Estimates for ideal, clean interfaces

Crystal	Theory	Remark	Ideal work of separation (W_sep) [J/m2]
rhodium (100) [Fm-3m]/barium titanate (100) [P4mm]	ML-estimated r2SCAN+rVV10	this method failed a lab check: work of separation	1.89
Im-3m Nb(111) on P-3m1 AgScSe2(0001)	ML-estimated r2SCAN+rVV10	this method failed a lab check: work of separation	2.82
cobalt distannide (110) [I4/mcm]/cadmium telluride (111)A [F-43m]	ML-estimated r2SCAN+rVV10	this method failed a lab check: work of separation	1.1
copper niobium selenide (100) [P-43m]/hafnium oxide (001) [P42/nmc]	ML-estimated r2SCAN+rVV10	-	0.64
tungsten (110) [Im-3m]/NdHg (110) [Pm-3m]	ML-estimated r2SCAN+rVV10	-	3
P6/mmm YSi2(10-11) on Cmcm Pd3S(001)	ML-estimated r2SCAN+rVV10	-	2.66
gallium phosphide (100) [F-43m]/potassium tantalate (110) [Pm-3m]	ML-estimated r2SCAN+rVV10	-	0.94
magnesium diboride (10-11) [P6/mmm]/lithium antimonide (110) [Fm-3m]	ML-estimated r2SCAN+rVV10	this method failed a lab check: work of separation	1.14
ScRh3 (100) [Pm-3m]/niobium (110) [Im-3m]	ML-estimated r2SCAN+rVV10	-	5.84
Nb4AlC3 (0001) [P63/mmc]/silver gallium selenide (101) [I-42d]	ML-estimated r2SCAN+rVV10	this method failed a lab check: work of separation	2.51
P21/m HfSe3(001) on I4/mmm XeF2(101)	ML-estimated r2SCAN+rVV10	-	0.19
zirconium disilicide (010) [Cmcm]/tin disulfide (0001) [P-3m1]	ML-estimated r2SCAN+rVV10	this method failed a lab check: work of separation	2.09
P213 CoSi(110) on P4/mmm FeNi(100)	ML-estimated r2SCAN+rVV10	-	4.25
P42/nmc Nb4O5(201) on I4/mmm CaO2(001)	ML-estimated r2SCAN+rVV10	this method failed a lab check: work of separation	3.76
gallium(III) selenide (010) [Cc]/zinc sulfide (110) [F-43m]	ML-estimated r2SCAN+rVV10	-	1.15
ditungsten carbide (010) [Pbcn]/molybdenum dioxide (100) [P42/mnm]	ML-estimated r2SCAN+rVV10	-	3.49